{"formula": "La6Co2BPd4Au", "sg": "P3m1, trigonal", "case": "(01-12) surface plane", "xc": "ML-r2SCAN meta-GGA", "specific surface energy [J/m²]": 0.91}
{"formula": "BiTeO4", "sg": "C2/m, monoclinic", "xc": "ML-r²SCAN and PBEsol+U", "static dielectric constant κ": 44.3}
{"formula": "GaAs(110) with a NdRhO3(100) overlayer", "xc": "ML-r²SCAN+rVV10 with HSE06 band edges", "remark": "4f levels left out", "valence-band offset (film minus the substrate) [eV]": -0.98}
{"formula": "W(110)–Sr2TiO4(001) (K2NiF4 structure) interface", "xc": "ML-r²SCAN+rVV10 with HSE06 band edges", "Schottky barrier height for electrons [eV]": -0.19}